Calculated results with some random noise added

Task: estimate the approximate HSE06 result for a complex of carbon at an oxygen site and sulfur substituting for oxygen in monoclinic HfO2 (remark: the host may rearrange around C_O–S_O(+8); C_O–S_O(+8) may not be converged; C_O–S_O(+6) may not be converged; a level of C_O–S_O may be missing).
Answer: thermodynamic charge transition level (+8/+6) from the valence band 0.84 eV

Q: What does approximate HSE06 give for a V_La vacancy in rhombohedral LaAlO3?
A: The thermodynamic -1/-2 level above the valence band is 0.58 eV.

Q: What does approximate HSE06 give for Sc occupying one Al site immediately neighbouring Sc substituting for Al in wurtzite AlN?
A: The E(0/-1) − E_VBM is 4.51 eV.

Q: What does approximate HSE06 give for a single C atom replacing Ga as a nearest neighbour of the C_Ga substitutional defect in α-GaN?
A: The +3/+2 thermodynamic level (from VBM) is -0.37 eV.